## C6H6BeN8O4 in P21/c
ML-r2SCAN+rVV10 shifted to the HSE06 gap results
589 nm refractive index: 1.8

## TlSrTbS₄ in P2₁/m
ML-r2SCAN+rVV10 shifted to the HSE06 gap results
589 nm refractive index: 2.7

## NaS in Pnma
ML-r2SCAN+rVV10 shifted to the HSE06 gap results
589 nm refractive index: 2.0

## CaMgCd3Se8 in P-1
ML-r2SCAN+rVV10 shifted to the HSE06 gap results
589 nm refractive index: 3.2

## K₂ScGaBr₄ in P2/m
ML-r2SCAN+rVV10 shifted to the HSE06 gap results
589 nm refractive index: 2.1

## CdRh2Se4 in Fd-3m
ML-r2SCAN+rVV10 shifted to the HSE06 gap results
589 nm refractive index: 4.6

## AcBSe₃ in P2₁/m
ML-r2SCAN shifted to the HSE06 gap + SOC results
589 nm refractive index: 2.8

## AcZr₃Bi₂BrO₁₀ in Cmcm
ML-r2SCAN shifted to the HSE06 gap results
589 nm refractive index: 2.3

## C₁₂H₁₂F₄O₈Fe in P1̄
ML-r2SCAN+rVV10 shifted to the HSE06 gap results
589 nm refractive index: 1.7

## MnPtZrO6 in P42nm
ML-r2SCAN+U shifted to the HSE06 gap results
589 nm refractive index: 2.8

## Rb₂ZnCl₆ in I4/mmm
ML-r2SCAN shifted to the HSE06 gap results
589 nm refractive index: 2.3

## Na2VO2(PO4) in P21/c
ML-r2SCAN shifted to the HSE06 gap results
589 nm refractive index: 1.7